Learned estimates of DFT results for materials that may not exist

[ML-r²SCAN+U] Br3 Cl1 Ni1 Pd1 in Pmc2_1: hole effective mass = 2.00 m0
[ML-r²SCAN+rVV10] Al4 Ge1 Sb2 Te1 in I-42m: hole effective mass = 0.43 m0
[ML-r2SCAN] Hf1 La1 Nb1 O16 Ti5 in P-1: hole effective mass = 3.9 m0
[ML-r²SCAN+rVV10] K4 S4 Zr1 in I4/mmm: hole effective mass = 4.2 m0
[ML-r²SCAN+rVV10] La3AgGeO7 in P63: hole effective mass = 3.7 m0
[ML-HSE06 with spin-orbit coupling where it matters, averaged at 300 K, over all directions] C8H6F3IO6S in P-1, carriers: holes: ⟨mh*⟩ (HSE06) = 7.5 m0
[ML-r2SCAN] As1 Ba1 Nb1 O6 in P312: hole effective mass = 2.74 m0
[ML-r2SCAN] Ag3 Be4 O20 Pa3 V2 in P-1: hole effective mass = 6.1 m0